Estimates for ideal, clean interfaces

According to ML-estimated r²SCAN+rVV10, a Pm-3m YMg (100)/Fm-3m HoN (100) stack (remark: this method failed a lab check: work of separation) has a work of separation of 1.99 J/m².
At the ML-estimated r²SCAN+rVV10 level, Cmc21 Ag2GeS3(100) on R-3m BaGeF6(11-20) shows a work of separation of 0.21 J/m².
According to ML-estimated r²SCAN+rVV10, P-6m2 WN(10-10) on Pbcm PbO(100) (remark: this method failed a lab check: work of separation) has a work of separation of 0.5 J/m².
According to ML-estimated r²SCAN+rVV10, a P-31m Ta₂N (11-2-1)/P3₂21 SiO₂ (01-11) stack (remark: this method failed a lab check: work of separation) has a work of separation of 1.92 J/m².